According to ML-r²SCAN, Hg3CuZn2 (P4/mmm) has a ΔEf of 0.11 eV per atom.

According to ML-r2SCAN+rVV10, O3 Sn2 (C2/m, #12) has a ΔEf of -1.68 eV per atom.

According to ML-r²SCAN, Al1 Au1 Mg1 (P-6m2, #187) has a ΔEf of -0.44 eV per atom.

At the ML-r²SCAN level, Cd5In3AsPPd3 (R-3m) shows a ΔEf of -0.27 eV per atom.

According to ML-r²SCAN, Y2Zn3Al (Cm) has a ΔEf of -0.48 eV per atom.

At the ML-r2SCAN+rVV10 level, Cd1 Cs1 Pu1 Te3 (Cmcm, #63) shows a ΔEf of -1.19 eV per atom.

At the ML-r²SCAN level, Al1 B1 O4 Rb2 (F-43m, #216) shows a ΔEf of -2.50 eV per atom.

According to ML-r2SCAN+rVV10, Zr2CrO7 (P-1) has a ΔEf of -2.89 eV per atom.

At the ML-r²SCAN level, As2 B1 Fe2 In2 (I4/m, #87) shows a ΔEf of -0.01 eV per atom.

According to ML-r²SCAN, Ca1 Cd1 Ge4 S4 (P-3m1, #164) has a ΔEf of -0.78 eV per atom.

At the ML-r²SCAN level, Ca8RuFe3 (C222) shows a ΔEf of 0.14 eV per atom.

At the ML-r2SCAN+rVV10 level, H7 O2 Pt3 Ta11 (Cc, #9) shows a ΔEf of -0.69 eV per atom.

At the ML-r2SCAN+U level, Ba6Ni5O15 (R32) shows a ΔEf of -2.02 eV per atom.

According to ML-r2SCANh, Tb4Mg3Cd3Si3S18 (P-1) has a ΔEf of -1.50 eV per atom.

According to ML-r2SCAN+rVV10, C11H8BrNO3 (P21) has a ΔEf of -0.19 eV per atom.

At the ML-r²SCAN level, ScCu4N2 (P42/mnm) shows a ΔEf of -0.36 eV per atom.